However they are worded, all statements below give machine-learned estimates of the named method's results, not calculations or measurements. Some random noise has been added.

The ML-HSE06 data give the total binding energy (neutral cluster relative to all its separate neutral parts, positive if bound) for a complex of one vacancy and two Se and one Ga on adjoining lattice sites in Ge (Fd-3m) as 5.5 eV.
ML-HSE06 predicts the incremental interstitial binding energy for the S_i defect attached to a dopant-vacancy complex of composition P2V in Ge (remark: all defects neutral) to be 2.70 eV.
Using ML-HSE06, we find that the binding energy (neutral pair relative to its separate neutral parts, positive if bound) for the nearest-neighbour pair of the Nb_i defect and Cu at a site normally held by Si in SiGe, ordered as zinc blende (the real alloy is random) is 2.1 eV.
Q: What is the ML-HSE06 binding energy (neutral pair relative to its separate neutral parts, positive if bound) for the B interstitial and Sr on the Ge sublattice side by side in SiGe, ordered as zinc blende (the real alloy is random)? A: about 3.44 eV.
For reference, the ML-HSE06 pairwise binding energy for one N atom in an interstitial position next to one Li atom in an interstitial position in SiGe, ordered as zinc blende (the real alloy is random) (remark: all defects neutral) is about 1.4 eV.
The value we adopt for the ML-HSE06 binding energy of the Br_Si substitutional defect next to the O_Si substitutional defect in silicon (remark: all defects neutral) is about 2.57 eV.
The ML-HSE06 number for the interstitial binding energy (relative to the existing neutral cluster and a distant neutral interstitial, positive if bound) of germanium containing the Hf interstitial attached to the dopant-decorated vacancy MgV is about 2.52 eV.
The ML-HSE06 result for the pairwise binding energy of the nearest-neighbour pair of a single Be atom replacing Ge and substitutional La on the Ge site in germanium (remark: all defects neutral) is 1.4 eV.
Property: binding energy of the added interstitial; system: germanium containing interstitial Mo attached to a complex of one vacancy and three Ga on adjoining lattice sites (remark: all defects neutral); ML-HSE06 value: 2.8 eV.
Here the neutral-state binding energy for the Ni-on-Ge substitution with the Cl interstitial as its nearest neighbour in Ge is given by ML-HSE06 as 0.6 eV.
Turning to As on a host lattice site as a nearest neighbour of a single Ru atom replacing Ge in Ge (Fd-3m) (remark: all defects neutral), the ML-HSE06 defect-defect binding energy amounts to about 1.4 eV.
For the association energy (energy released on pairing, with all species neutral) for N on the Si sublattice and the Hf_i defect side by side in SiGe, ordered as zinc blende (the real alloy is random), the ML-HSE06 value is 2.5 eV.
Note that the ML-HSE06 attachment energy (one extra neutral interstitial joining a neutral cluster, positive if bound) for the N2V cluster in germanium after capturing an extra Ti atom between lattice sites is 4.2 eV.
For one Ni atom in place of a host Ge atom with one Sr atom in place of a host Si atom as its nearest neighbour in SiGe, ordered as zinc blende (the real alloy is random), the defect-pair binding energy (all species neutral, positive for attraction) at the ML-HSE06 level of theory is 1.8 eV.
Based on ML-HSE06, the interstitial-to-cluster binding energy for a vacancy decorated with one Be on adjacent substitutional sites in germanium with an interstitial Ni atom attached (remark: all defects neutral) is estimated at 2.8 eV.
The ML-HSE06 number for the interstitial-to-cluster binding energy of an interstitial C atom bound to a vacancy decorated with four Ge on adjacent substitutional sites in Si (Fd-3m) (remark: all defects neutral) is 5.3 eV.
